Surrogate-model predictions

When orthorhombic SiS2(010) on a TiO2(100) [P42/mnm] substrate is calculated with ML-predicted r2SCAN+rVV10, the interface separation energy is 0.21 J m-2.

When Pa-3 PdSb2(110) on Fm-3m Pd(110) is calculated with ML-predicted r2SCAN+rVV10, the interface separation energy is 3.34 J m-2.

We ran ML-predicted r2SCAN+rVV10 on Pm-3m MgAg(110) on P-3m1 Ti2O(10-10) and found that its interface separation energy is 2.74 J m-2.

We ran ML-predicted r2SCAN+rVV10 on Pu2C3-type Y2C3(100) on an antiperovskite Ti3AlC(100) substrate and found that its interface separation energy is 3.02 J m-2.

We ran ML-predicted r2SCAN+rVV10 on P63/mmc Tm(0001) on Fm-3m Li3Sb(111) (remark: this method failed a lab check: work of separation) and found that its interface separation energy is 1.27 J m-2.

We ran ML-predicted r2SCAN+rVV10 on tetragonal Ba2Nb5O9(001) on an orthorhombic RuSb2(110) substrate (remark: this method failed a lab check: work of separation) and found that its interface separation energy is 1.05 J m-2.

We ran ML-predicted r2SCAN+rVV10 on rhombohedral KPrTe2(0001) on a cubic GaN(110) substrate and found that its interface separation energy is 0.48 J m-2.

When antifluorite Ir2P(110) on a cubic RuS2(100) substrate is calculated with ML-predicted r2SCAN+rVV10 (remark: this method failed a lab check: work of separation), the interface separation energy is 2.25 J m-2.

When Im-3m Cr(100) on Pm-3m Ni3Si(110) is calculated with ML-predicted r2SCAN+rVV10, the interface separation energy is 4.41 J m-2.

When hexagonal Hf(0001) on a tetragonal Zr3Te(101) substrate is calculated with ML-predicted r2SCAN+rVV10, the interface separation energy is 3.03 J m-2.

We ran ML-predicted r2SCAN+rVV10 on tetragonal TiAl(001) on a tetragonal Nb3B2(111) substrate and found that its interface separation energy is 5.06 J m-2.

We ran ML-predicted r2SCAN+rVV10 on orthorhombic Rh2S3(010) on a cubic FeSi(110) substrate and found that its interface separation energy is 3.18 J m-2.

We ran ML-predicted r2SCAN+rVV10 on Pm-3m HfRu(110) on Cmc21 ZrGeTe4(010) (remark: this method failed a lab check: work of separation) and found that its interface separation energy is 1.83 J m-2.

We ran ML-predicted r2SCAN+rVV10 on a Mg(0001)/Bi2O3(010) stack (remark: this method failed a lab check: a work of adhesion's change between two substrates) and found that its work of interfacial separation per unit area is 0.68 J m-2.

We ran ML-predicted r2SCAN+rVV10 on β-MoTe2(001) on an orthorhombic Zn2SnO4(101) [spinel (111)] substrate (remark: this method failed a lab check: work of separation) and found that its interface separation energy is 0.76 J m-2.

When tetragonal Sn(100) on a tetragonal Co2B(101) substrate is calculated with ML-predicted r2SCAN+rVV10, the interface separation energy is 2.71 J m-2.